Predictions of a model fitted to DFT for real and hypothetical materials (not first-principles results).

Within ML-r2SCAN meta-GGA, tetragonal Zr$_{5}$AgIn$_{4}$ (space group P4/mmm, tetragonal) is found to have a bulk modulus B of 101 GPa.
Within ML-r2SCAN meta-GGA, LaY3Se6 (space group P21/m) is found to have a bulk modulus B of 62 GPa.
Within ML-r2SCAN meta-GGA, hexagonal V$_{3}$AlB$_{8}$ (space group P6$_{3}$/m, hexagonal) is found to have a bulk modulus B of 250 GPa.
Within ML-r²SCAN+rVV10, tetragonal SrGaBi$_{2}$ (space group P4/mmm, tetragonal) is found to have a bulk modulus B of 43.3 GPa.